At the ML-r²SCAN level, La-Al-Si-O glass (cation ratio La:Al:Si = 44:30:26) (remark: a learned potential made the glass) shows a formation energy per atom (ΔEf) of -3.38 eV per atom.
According to ML-r²SCAN, rhombohedral Y₂ThGe₄Si₈O₄ in R3̄m has an electron effective mass m* of 0.47 m_0.
According to ML-r²SCAN, a (111)-oriented surface of tetragonal Lu₂Cu₂Dy in P4/mbm has a work function φ of 3.30 eV.
According to ML-r²SCAN, hexagonal MoThN in P6̄m2 has a bulk resistivity at room temperature of 26.6 micro-ohm cm.
At the ML-r2SCAN+rVV10 level, NdBO₃(011)/InGaO₃(0001) (remark: this method failed a lab check) shows an ideal work of separation of 1.10 J/m².
At the ML-r2SCAN with HSE06 band edges level, a N atom occupying an O lattice site in triclinic Na₂HfSi₂O₇ in P1̄ (remark: further charges may be stable) shows a (0/-1) thermodynamic transition level above the valence band edge of 2.37 eV.
According to ML-r2SCAN+rVV10, bilayer SmPtTe (remark: this method failed a lab check) has a W_sep of 0.408 J/m².
At the ML-HSE level, Gd on Na's site in Na2Pb3S4 in R-3m (remark: further charges may be stable; 4f levels left out) shows a (0/-1) thermodynamic transition level above the valence band edge of 1.80 eV.
According to ML-r2SCAN+rVV10, OsAl₂(001)/CaMg₂Bi₂(101̄1) (remark: this method failed a lab check) has an ideal work of separation of 1.14 J/m².
According to ML-HSE, a Si self-interstitial in trigonal Si₈C₆O₇ in P3̄1m (remark: further charges may be stable) has a (+1/0) thermodynamic transition level above the valence band edge of 2.64 eV.
At the ML-r²SCAN level, Na2Ca3Sb2O9 in R32 (remark: without LO-TO splitting) shows a highest Γ-point phonon frequency of 715 cm-1.
At the ML-r2SCAN+U level, a (101̄2)-oriented surface of trigonal BaMgNiF₆ in P3̄1c shows a VBM depth below vacuum of 6.99 eV.
According to ML-r2SCAN+rVV10 with HSE06 band edges, the interface between Bi(0001) and rutile-structured SiO₂(110) has an n-SBH of 2.85 eV.
At the ML-r2SCAN+rVV10 level, non-crystalline zirconium-boron (92 at.% Zr and 8 at.% B, mass density 2.519 g cm⁻³) (remark: a learned potential made the glass) shows a tensile modulus of 83 GPa.
According to ML-r2SCAN+rVV10, SrIn₂O₄(001)/CaF₂(110) (remark: this method failed a lab check) has an ideal work of separation of 0.95 J/m².
According to ML-r2SCAN+rVV10, In4Te3 in Pnnm (at 300 K) has a κ_lat without phonon-isotope scattering of 0.65 W m-1 K-1.
According to ML-HSE, a Cl atom occupying a Se lattice site in tetragonal stannic selenide (SnSe₂) in I4̄2d (remark: further charges may be stable) has a (+1/0) thermodynamic transition level above the valence band edge of 1.35 eV.
At the ML-r2SCAN+U and HSE06 level, rhombohedral Ba₃Mn₂TiO₉ in R3̄m shows an ε_inf of 5.50.
According to ML-r²SCAN, triclinic SrIn₇Sn₄ in P1̄ has a compression modulus of 38.8 GPa.
At the ML-HSEsol level, triclinic Na₂MgGaSbS₂ in P1̄ shows an ε_inf of 5.88.
According to ML-r2SCAN+rVV10, amorphous Hf64Sn36 oxynitride with 19% N (remark: a learned potential made the glass) has a tensile modulus of 141 GPa.
According to ML-r2SCAN+rVV10 with HSE06 band edges, V(110) on Bi2O3(−101) (bismite structure) has an n-SBH of 1.06 eV.
At the ML-r²SCAN level, amorphous Ge12Te62S26 (remark: a learned potential made the glass) shows a static relative permittivity of 23.6.
At the ML-r2SCAN+rVV10 with HSE06 band edges level, CuAlS₂(110) contacted by TaIr₃(111) (remark: this method failed a lab check) shows an n-SBH of 1.40 eV.